# Surrogate-model predictions for possibly hypothetical materials (not simulated directly)

Within ML-r2SCAN meta-GGA, U2CaSrO8 [P21/m] (at 300 K) is found to have a lattice thermal diffusivity of 1.37 mm²/s.